Output of a DFT surrogate for possibly hypothetical materials (not simulated directly)

- junction between GaP0.6875As0.3125 and Al0.625In0.375P, coherently strained to (001)-oriented GaP: ML-HSE06 with spin–orbit coupling (remark: this method failed a lab check) valence-band offset (first layer minus the second layer) 0.44 eV
- junction between MgS and In0.0625Al0.4375Ga0.5As, coherently strained to (110)-oriented GaAs: ML-HSE06 with spin–orbit coupling (remark: this method failed a lab check) valence-band offset (first layer minus the second layer) -2.40 eV
- GaAs0.8125Sb0.1875/Al0.5625Ga0.4375Sb on InAs(001): ML-HSE06 with spin–orbit coupling (remark: this method failed a lab check) valence-band offset (first layer minus the second layer) 0.05 eV
- GaAs0.375P0.625/In0.125Al0.625Ga0.25As0.125P0.875 on GaP(001): ML-HSE06 with spin–orbit coupling (remark: this method failed a lab check) valence-band offset (first layer minus the second layer) 0.49 eV
- In0.0625Al0.875Ga0.0625N/Mg0.125Cd0.0625Zn0.8125O on Al0.0625Ga0.9375N(0001): ML-HSE06 with spin–orbit coupling (remark: this method failed a lab check) valence-band offset (first layer minus the second layer) -0.54 eV
- AlAs/Si0.125Ge0.875 on Si0.5Ge0.5(001): ML-HSE06 with spin–orbit coupling (remark: this method failed a lab check) valence-band offset (first layer minus the second layer) -1.11 eV
- junction between Ga0.4375In0.5625As and Ga0.8125In0.1875As, coherently strained to (001)-oriented GaAs: ML-HSE06 with spin–orbit coupling (remark: this method failed a lab check) valence-band offset (first layer minus the second layer) 0.13 eV
- junction between AlAs and ZnSe, coherently strained to (110)-oriented Zn0.625Cd0.375S0.125Se0.875: ML-HSE06 with spin–orbit coupling (remark: this method failed a lab check) valence-band offset (first layer minus the second layer) 0.52 eV